Surrogate-model predictions for materials that may not exist:

When Ta4Bi (P4/nmm) is calculated with ML-DFT (r2SCAN), the Drude plasma frequency is 3.95 eV.
We ran ML-DFT (r2SCAN) on NiCuAu (Cmcm) and found that its Drude plasma frequency is 5.11 eV.
We ran ML-DFT (r2SCAN) on KAlSn2F8 (P-1) and found that its K_0 is 26.8 GPa.
When NaBeInCl4 (P2_1/m) is calculated with ML-r2SCAN+rVV10, the formation energy from the elements is -1.62 eV per atom.
We ran ML-r2SCAN+rVV10 with HSE06 band edges on oxygen at the phosphorus position (OP) in CdInPS (R3m) (in the growth regime where the defect forms most readily) (remark: further charges may be stable) and found that its formation energy with the Fermi level at midgap is 1.35 eV.
When Be2In5P5Te2 (Imm2) is calculated with ML-r2SCAN, without spin-orbit coupling, over all directions, the electron effective mass is 0.176 m_0.
We ran ML-DFT (r2SCAN) on C11H20N2O2 (Pc) (temperature: 300) and found that its κ_L (avg., isotopically pure, 300 K, r2SCAN-BTE) is 1.26 W m⁻¹ K⁻¹.
We ran ML-DFT (r2SCAN) on Ce2ZnTe5 (Pbam) and found that its Drude plasma frequency is 1.49 eV.
When amorphous As74Sc26 oxide is calculated with ML-DFT (r2SCAN) (remark: a learned potential made the glass), the energy of formation (E_form) is -2.26 eV per atom.
When amorphous Sb4Ge8Ga5Se83 is calculated with an ML model of a learned potential, the mass per unit volume is 4.25 g/cc.
When BaCaZn4 (Immm) is calculated with ML-DFT (r2SCAN), the formation energy from the elements is -0.23 eV per atom.
When the junction between InGaAs (50% In) and InAlAs (43.75% In), (001) orientation, at the in-plane lattice constant of AlAs is calculated with ML-HSE06 + spin-orbit coupling (remark: this method failed a lab check), the conduction band offset of In0.4375Al0.5625As with respect to In0.5Ga0.5As is 0.56 eV.